# Predictions of a model fitted to DFT for materials that may not exist (not calculations)

Within ML-r²SCAN, the (110) Ag<sub>2</sub>AsFO<sub>3</sub> surface (C2/c) is found to have a surface energy of 0.36 J/m². Within ML-r²SCAN+rVV10, AgAu<sub>11</sub>Be<sub>6</sub>O<sub>24</sub> (Cm) is found to have a hole mass of 4.2 m_e. TiN on amorphous ZrO2 was studied in ML-r²SCAN (remark: a learned potential made the glass; this method failed a lab check), where its effective work function equals 3.64 eV. the iridium(111)–wurtzite-structured aluminum nitride (11−20) interface was studied in ML-r²SCAN+rVV10 (remark: this method failed a lab check), where its work of separation equals 2.42 J/m². NbS on α-Ga2O3(0001) was studied in ML-r²SCAN with HSE06 band edges (remark: this method failed a lab check), where its electron barrier equals 1.12 eV. the KTa<sub>x</sub>Nb<sub>1−x</sub>O<sub>3</sub> (x = 0.75)/La<sub>0.5</sub>Bi<sub>0.5</sub>Al<sub>0.25</sub>Lu<sub>0.75</sub>O<sub>3</sub> heterojunction (substrate: LaAl<sub>0.75</sub>Sc<sub>0.25</sub>O<sub>3</sub>(001)) was studied in an ML model of a dielectric-dependent hybrid + spin-orbit coupling (remark: this method failed a lab check), where its hole barrier from the first layer into the second equals -1.33 eV. Within ML-r²SCAN+rVV10, PdPtTe (P6<sub>3</sub>/mmc) is found to have a shear modulus of 23.9 GPa. Within ML-r²SCAN, K dissolved in Pd at 500 K is found to have a free energy of segregation to grain boundaries of -0.99 eV. Within ML-r²SCAN+rVV10 with HSE06 band edges, potassium sulfide (110) on a strontium selenide (100) substrate is found to have a valence offset (film less substrate) of -0.39 eV. Within ML-r²SCAN+rVV10, H<sub>20</sub>C<sub>24</sub>IN<sub>5</sub>F<sub>14</sub> (P2<sub>1</sub>) is found to have a mean electron mass of 9.4 electron masses. Within ML-r²SCAN, a neutral V<sub>Co</sub> center in cobalt monoboride (CoB) (Cmcm) (Co-rich regime) is found to have a defect formation energy of 1.84 eV. The (10-1) surface of Hf6C5N (C2/m) was studied in ML-r²SCAN, where its work function equals 3.52 eV. RbOsH2Cl8 (P-1) was studied in ML-r²SCAN+rVV10, where its mean electron mass equals 11.6 electron masses. F<sub>6</sub>VZn (P-1) was studied in ML-r²SCAN+U (remark: without LO-TO splitting), where its top optical phonon equals 655 cm⁻¹. Within ML-r²SCAN, Ta and N on each other's sites in Ta2WN3 (P-62m) (charge: 0) is found to have an energy to exchange two nearby atoms of 10.08 eV. Within ML-r²SCAN+U+rVV10 and HSE06, ruthenium(III) bromide (RuBr<sub>3</sub>) (P6<sub>3</sub>/mcm) is found to have a static permittivity of 6.55.